Machine-learning estimates for real and hypothetical materials

ML-r²SCAN+SOC run on RaZnBi2B10O20 in P-1, No. 2 finished: r2SCAN gap with the coupling = 4.1 eV
ML-r2SCAN run on MgCoSb in R-3m, No. 166 finished: states at the Fermi level = 0.50 per eV per atom
ML-r²SCAN+rVV10 run on (331)-oriented rock-salt sodium hydride surface finished: filled surface states above valence top = 0.21 eV
ML-r2SCAN run on TlAgTi2O6 in C2/c, No. 15 finished: electron density of states mass = 0.8 m_e
ML-r2SCAN run on Mg4Pd2CuAg in R-3m, No. 166 finished: wavelength (dip in reflectance) = 510 nm
ML-r²SCAN+rVV10 run on Tl3SbS4 in P-1, No. 2 finished: predicted least direct gap = 1.7 eV
ML-r²SCAN+rVV10 shifted to the HSE06 gap run on C12H11Cl2HgBrO3 in P-1, No. 2 finished: direct absorption at 589 nm = 0 per μm
ML-r²SCAN+rVV10 run on Au14H20ClIrN2S in P3, No. 143 finished: hole density of states mass = 3.1 m_e